Crystal & Symmetry & Method & Shear modulus [GPa] \\
\hline
GaAsO3 & R-3 & ML-r2SCAN+D4 & 29.1 \\
La21Mn7Zn3N2O21 & P4/mmm, #123 & ML-r2SCAN meta-GGA & 53 \\
La2NiGa12 & P4/nbm & ML-r2SCAN meta-GGA & 42.6 \\
Bi2NiSe4 & R-3m & ML-r2SCAN+rVV10 & 21.2 \\
Ca2NiIO6 & P21/c & ML-r2SCAN meta-GGA & 62 \\
Hf2IrAl3 & P21/m, #11 & ML-r2SCAN meta-GGA & 75 \\
Ta8Nb2Al8Mo7W28 & Amm2, #38 & ML-r2SCAN meta-GGA & 129 \\
KCaSbCl6 & P312, #149 & ML-r2SCAN+rVV10 & 7.1 \\
LiMo3O6 & C2/m, #12 & ML-r2SCAN meta-GGA & 48.9 \\
Cs2CdSnTe4 & P4/nbm, #125 & ML-r2SCAN+rVV10 & 10.2 \\
Ag2ZnSiO4 & Pc & ML-r2SCAN meta-GGA & 19.6 \\
V4SbP4Pt2 & P1, #1 & ML-r2SCAN meta-GGA & 74 \\
Ra2MnTeO6 & P21/c, #14 & ML-r2SCAN+U & 56 \\
Eu2HoSbO6 & P21/c, #14 & ML-r2SCAN meta-GGA & 71 \\
Ca3La3LuZr7N2 & R3m & ML-r2SCAN meta-GGA & 30.3 \\
Y4CuSe2S & Cmcm, #63 & ML-r2SCAN meta-GGA & 42.5 \\